ML-r²SCAN gives LaCu₂Al₃ (P6/mmm, no. 191) (remark: probably metallic, and in good metals electrons carry most of the heat) a κL,min of 1.05 W m⁻¹ K⁻¹.
ML-r²SCAN predicts that Y₂AgRh₃ (P-3m1, no. 164) (remark: probably metallic, and in good metals electrons carry most of the heat) has a κL,min of 0.716 W m⁻¹ K⁻¹.
ML-r²SCAN predicts that Cr₃Rh₅ (Amm2, no. 38) (remark: probably metallic, and in good metals electrons carry most of the heat) has a κL,min of 1.23 W m⁻¹ K⁻¹.
ML-r²SCAN+rVV10 gives YCuSe₂ (P-42₁m, no. 113) a κL,min of 0.629 W m⁻¹ K⁻¹.
ML-r²SCAN predicts that AuPdAg₄ (Cmcm, no. 63) (remark: probably metallic, and in good metals electrons carry most of the heat) has a κL,min of 0.586 W m⁻¹ K⁻¹.
ML-r²SCAN gives CeRuIrZn (Pmmm, no. 47) (remark: probably metallic, and in good metals electrons carry most of the heat) a κL,min of 0.723 W m⁻¹ K⁻¹.
ML-r²SCAN gives ZrTiAuCl (P42/n) (remark: probably metallic, and in good metals electrons carry most of the heat) a κL,min of 0.644 W m⁻¹ K⁻¹.
ML-r²SCAN gives TiNbGa (P4/nmm, no. 129) (remark: probably metallic, and in good metals electrons carry most of the heat) a κL,min of 0.92 W m⁻¹ K⁻¹.
ML-r²SCAN predicts that Ba₂BeH₆ (P-3m1, no. 164) has a κL,min of 0.96 W m⁻¹ K⁻¹.
ML-r²SCAN gives SmTa₃O₉ (C2/m, no. 12) a κL,min of 1.36 W m⁻¹ K⁻¹.
ML-r²SCAN gives Hf₃Al₆V₃Ag₂Ge₄ (P-62m, no. 189) (remark: probably metallic, and in good metals electrons carry most of the heat) a κL,min of 0.96 W m⁻¹ K⁻¹.
ML-r²SCAN+rVV10 predicts that Pb2Dy2Se5 (P-3m1) has a κL,min of 0.410 W m⁻¹ K⁻¹.